{"compound": "amorphous As46Te37Se17", "method": "ML-r2SCAN+D3", "remark": "a learned potential made the glass", "estimated gap without tail states [eV]": 1.2}